Ca8Au2N3 (C2/m, #12) by ML-DFT-HSE06 → predicted E_gap 0.00 eV
PbSnO3/Ba0.5Sr0.5ZrO3 interface, strained to Ba0.5Sr0.5ZrO3 (001) by an ML model of a dielectric-dependent hybrid + SOC (remark: this method failed a lab check) → conduction band offset Ec(Ba0.5Sr0.5ZrO3) − Ec(PbSnO3) 1.74 eV
1L arsenene supported on Pt(111) by ML-r²SCAN+rVV10 → unrelaxed work of adhesion 1.91 J/m2
HfSn2Ir3RuBr3 (I4mm, #107) by ML-DFT-r2SCAN → formation enthalpy -0.55 eV/atom